Machine-learning estimates, not calculations

formula & space group & system & method & remark & result \\
\hline
monoclinic zirconium dioxide & - & scandium dopant on a zirconium site neighboring interstitial oxygen ($\mathrm{Sc_{Zr}}$–$\mathrm{O_{i}}$) & ML-hybrid DFT (HSE06) & - & pair binding energy (> 0 is attractive) for E$_{F}$ at the CBM -0.22 eV \\
monoclinic HfO2 & P21/c & P on O's site next to Sc on Hf's site & estimated hybrid DFT (HSE06) & shallow levels aren't counted & (2-/0) thermodynamic transition level above the valence band edge 2.83 eV \\
SnO2 & P42/mnm & Sb migration by the interstitial mechanism, rutile, charge +1 & estimated hybrid DFT (HSE06) & - & migration barrier 0.9 eV \\
In2O3 & Ia-3 & Cd migration by the interstitial mechanism, bixbyite, charge +2 & ML-predicted DFT (r2SCAN) & - & migration barrier 1.08 eV \\
ordered Hf$_{0.5}$Zr$_{0.5}$O$_{2}$ & Pc, no. 7 & carbon dopant on a hafnium site neighboring an indium dopant on a zirconium site (CHf–InZr), an ordered alloy & surrogate hybrid DFT (HSE06) & shallow levels aren't counted & (0/+) thermodynamic transition level above the valence band edge 0.9 eV \\
aluminum nitride & P6$_{3}$mc, no. 186 & interstitial platinum ($\mathrm{Pt_{i}}$) diffusion, wurtzite, q=+1 & surrogate hybrid DFT (HSE06) & - & migration barrier 1.15 eV \\
CdTe & F-43m & Mo migration by the interstitial mechanism, zinc-blende, charge +2 & surrogate DFT (r2SCAN) & - & migration barrier 0.97 eV \\
3C-SiC & F-43m & Ag on C's site next to Au on C's site & ML-predicted hybrid DFT (HSE06) & shallow levels aren't counted & donor ionization energy (0/+) 1.49 eV \\
Mo & Im-3m & Na migration by the vacancy mechanism, bcc, on Mo's site, paired with a vacancy of Mo & estimated DFT (r2SCAN) & - & migration barrier 1.56 eV \\
h-boron nitride & P6$_{3}$/mmc, no. 194 & lutetium dopant on a boron site neighboring an oxygen dopant on a nitrogen site (LuB–ON) & estimated hybrid DFT (HSE06) & shallow levels aren't counted & acceptor ionization energy (-/0) 5.02 eV \\
aluminum & Fm$\bar{3}$m, no. 225 & diffusion of aluminum-site lanthanum via aluminum vacancies, fcc & surrogate DFT (r2SCAN) & - & migration barrier 1.78 eV \\
zinc sulphide & F$\bar{4}$3m, no. 216 & diffusion of zinc-site titanium via zinc vacancies, zinc-blende, q=0 & estimated hybrid DFT (HSE06) & - & migration barrier 1.55 eV \\